Machine-learning estimates, not calculations

Nb5Ge3 (101) [I4/mcm] grown on InGaO3 (0001) [P6_3/mmc] was studied in ML-predicted r²SCAN+rVV10 (remark: this method failed a lab check: work of separation), where its work of separation equals 2.77 J/m².
Ca2Si (100) [Pnma] grown on TiO2 (100) [P4_2/mnm] was studied in ML-predicted r²SCAN+rVV10, where its work of separation equals 1.2 J/m².
Within ML-predicted r²SCAN+rVV10, Ti2AlC (0001) [P6_3/mmc] grown on PrPt2 (111) [Fd-3m] is found to have a work of separation of 3.78 J/m².
Within ML-predicted r²SCAN+rVV10, VB2 (10-11) [P6/mmm] grown on W (100) [Im-3m] is found to have a work of separation of 4.83 J/m².
TcP3 (100) [Pnma] grown on MgWO4 (010) [P2/c] was studied in ML-predicted r²SCAN+rVV10, where its work of separation equals 0.35 J/m².
Ni3Ge (110) [Pm-3m] grown on NaAlF4 (010) [Cmcm] was studied in ML-predicted r²SCAN+rVV10 (remark: this method failed a lab check: work of separation), where its work of separation equals 0.88 J/m².
TaC (100) [Fm-3m] grown on LaTe (100) [Fm-3m] was studied in ML-predicted r²SCAN+rVV10, where its work of separation equals 1.41 J/m².
Within ML-predicted r²SCAN+rVV10, CdSe (110) [F-43m] grown on BaSnO3 (110) [Pm-3m] is found to have a work of separation of 1.13 J/m².